According to ML-DFT-r2SCAN, TiSr2Er2O7 (P-421m, tetragonal) (temp. 300 K) has a volumetric specific heat at constant volume of 2.38 MJ/(m³ K).
At the ML-DFT-r2SCAN level, Na2FrAsF6 (Cmc21, orthorhombic) (temp. 300 K) shows a volumetric specific heat at constant volume of 2.17 MJ/(m³ K).
At the ML-r2SCAN+U level, Cr2Ga2NiMgO8 (C2, monoclinic) (temp. 300 K) shows a volumetric specific heat at constant volume of 2.89 MJ/(m³ K).
According to ML-r2SCAN+rVV10, SnCa3BSe5 (P1, triclinic) (temp. 300 K) has a volumetric specific heat at constant volume of 1.50 MJ/(m³ K).